Estimates from a network trained on simulations for materials that may not exist (not calculations)

Calculations on Sc6CoIr3Ru3Au3 in P1 with ML-DFT (r2SCAN) yield a phonon-limited resistivity at 300 K of 27.3 μΩ cm.
With ML-DFT (r2SCAN), we obtain for Ca3SiGe2Pt3 in P213 a phonon-limited resistivity at 300 K of 49 μΩ cm.
Calculations on Y4Er3Nb4N11 in P-6m2 with ML-DFT (r2SCAN) yield a phonon-limited resistivity at 300 K of 49 μΩ cm.
With ML-DFT (r2SCAN), we obtain for MgTe5N6 in Pm a phonon-limited resistivity at 300 K of 56 μΩ cm.
With ML-DFT (r2SCAN), we obtain for LiMgV2Pt6 in Fd-3m a phonon-limited resistivity at 300 K of 48 μΩ cm.
With ML-PBEsol + spin-orbit coupling, we obtain for Sr2GaBi5 in I4mm a phonon-limited resistivity at 300 K of 65 μΩ cm.
With ML-DFT (r2SCAN), we obtain for YCo3Si3Ni2Ag8 in I4/mmm a phonon-limited resistivity at 300 K of 18.8 μΩ cm.
With ML-PBEsol + spin-orbit coupling, we obtain for Ba10ThAl13In2 in P4/mmm a phonon-limited resistivity at 300 K of 85 μΩ cm.
With ML-DFT (PBEsol), we obtain for LaMgAgGa in F-43m a phonon-limited resistivity at 300 K of 27.4 μΩ cm.
Calculations on Pt3InSn2 in P6/mmm with ML-DFT (r2SCAN) yield a phonon-limited resistivity at 300 K of 11.6 μΩ cm.
With ML-DFT (PBEsol), we obtain for Hf2FeSi2 in C2/m a phonon-limited resistivity at 300 K of 67 μΩ cm.
Calculations on La4N3 in R-3m with ML-DFT (r2SCAN) yield a phonon-limited resistivity at 300 K of 60 μΩ cm.
With ML-DFT (r2SCAN), we obtain for ScNiPt in P-62m a phonon-limited resistivity at 300 K of 29.1 μΩ cm.
With ML-DFT (r2SCAN), we obtain for VMo5Cr4 in P3m1 a phonon-limited resistivity at 300 K of 13.7 μΩ cm.
With ML-DFT (r2SCAN), we obtain for YIrGa3 in P-1 a phonon-limited resistivity at 300 K of 55 μΩ cm.
With ML-DFT (r2SCAN), we obtain for Zr7B3 in Cmcm a phonon-limited resistivity at 300 K of 114 μΩ cm.
Calculations on Ag5Au4Zn2 in C2/m with ML-DFT (r2SCAN) yield a phonon-limited resistivity at 300 K of 6.3 μΩ cm.
Calculations on Mn2Al3Co21Ag27 in P6mm with ML-DFT (PBEsol) yield a phonon-limited resistivity at 300 K of 10.2 μΩ cm.
With ML-PBEsol + spin-orbit coupling, we obtain for HoIr in Pm-3m a phonon-limited resistivity at 300 K of 6.9 μΩ cm.
Calculations on Ca4Nb6Zn9Rh4 in P4/nmm with ML-DFT (r2SCAN) yield a phonon-limited resistivity at 300 K of 69 μΩ cm.
Calculations on ScAg4P2 in P42/mnm with ML-DFT (r2SCAN) yield a phonon-limited resistivity at 300 K of 35.6 μΩ cm.
Calculations on Ti5MoFe4 in P4/mmm with ML-DFT (r2SCAN) yield a phonon-limited resistivity at 300 K of 12.5 μΩ cm.
Calculations on Y3Zn3Ge in Imm2 with ML-DFT (r2SCAN) yield a phonon-limited resistivity at 300 K of 68 μΩ cm.
Calculations on Sr2Nd3Te6 in C2/m with ML-DFT (r2SCAN) yield a phonon-limited resistivity at 300 K of 47 μΩ cm.